Values estimated by a neural network for known or invented materials (not calculations).

ML-r²SCAN predicts that the (101) surface plane of TiTa4Si3 (space group I4/mcm, #140) has a work function of 4.1 eV.
ML-r2SCAN with HSE06 band edges predicts that Lu3Si5 on 3C-SiC(001) (remark: this method failed a lab check) has a Schottky barrier to the conduction band of 0.2 eV.
ML-r2SCAN+rVV10 gives Na2Ca2(Au2O4)3·2H2O (space group P21/c) a shear modulus μ of 28 GPa.
ML-r2SCAN+rVV10 with HSE06 band edges predicts that P63/mmc TiSe(10-10) on R3m InSe(0001) (remark: this method failed a lab check) has a Schottky barrier to the conduction band of -0.3 eV.
ML-r²SCAN gives the (100) surface plane of NiPt5 (space group P4/mmm, #123) a surface energy γ of 2.0 J/m^2.
ML-r2SCAN, quasi-harmonic to first order gives Zr6CN3 (space group R3, #146) an average linear CTE at 300 K (r2SCAN) of 6 ppm/K.
ML-HSE06 gives the (14-50) surface of Cs2(SbH4)(NH2) (space group R-3) (from the bulk band edges) an IP of 3.9 eV.
ML-r²SCAN predicts that Rh2GeAs (space group Pmn2_1, #31) has a plasma energy of 3.5 eV.
ML-HSE06+SOC predicts that In0.25Al0.75P/In0.0625Al0.3125Ga0.625As on InP(001) (remark: this method failed a lab check) has a ΔEv (In0.25Al0.75P relative to In0.0625Al0.3125Ga0.625As) of -0.5 eV.
ML-r²SCAN predicts that Ba7Yb21ZrV2Cu7 (space group Cmmm, #65) has a shear modulus μ of 13 GPa.
ML-HSE06 predicts that B7AsP6 (space group R3m) has a predicted VBM–CBM gap of 1.7 eV.
an ML model of a dielectric-dependent hybrid+SOC gives the SrHfO3–Ag0.5K0.5NbO3 heterointerface on SrTiO3(001) (remark: this method failed a lab check) a ΔEv (SrHfO3 relative to K0.5Ag0.5NbO3) of -0.8 eV.
ML-r²SCAN predicts that (SnO2)0.687(Al2O3)0.227(ZnO)0.086 glass (remark: a learned potential made the glass) has a static relative permittivity of 13.
ML-r²SCAN predicts that a dilute Al solute in Ti (space group P6/mmm) has a heat of solution with respect to the pure elemental solute of -0.9 eV.
ML-r2SCAN+rVV10 with HSE06 band edges predicts that a Sb_O center in molybdenum trioxide (MoO3) (space group P2_1/m, #11) (remark: further charges may be stable) has a (1+/0) charge transition level above the VBM of 2.4 eV.
ML-r2SCANh gives NaTiOF3 (space group R32) (remark: without LO-TO splitting) a highest Γ-point phonon frequency of 821 cm^-1.
ML-r2SCAN with HSE06 band edges predicts that NiP3 on InAlAs2(110) (remark: this method failed a lab check) has a Schottky barrier to the conduction band of 0.5 eV.
ML-r²SCAN predicts that YVO4 (space group I41/a) has a predicted VBM–CBM gap of 3.1 eV.
ML-r2SCAN+U gives the (001) surface of Sn2MoO6 (space group P42/mnm) (from the bulk band edges) an IP of 4.9 eV.
ML-r²SCAN predicts that Sr12GeSb3N4 (space group P2_1/m, #11) has a predicted VBM–CBM gap of 0.0 eV.
ML-r2SCAN+rVV10 gives amorphous Nb49Lu44Pt7 oxide (remark: a learned potential made the glass) a Young's modulus E of 92 GPa.
ML-r2SCAN+rVV10 predicts that a film of HfO2 (110) [Fm-3m] on Sb2S3 (100) [Pnma] (remark: this method failed a lab check) has an interface separation energy of 0.6 J/m^2.
ML-r²SCAN predicts that the (100) surface plane of ZrZn2Ga (space group P4/mmm, #123) has a work function of 4.1 eV.
ML-r²SCAN predicts that Mg2Zr3Ga3Ir5Os2 (space group P-1, #2) has a B0 of 199 GPa.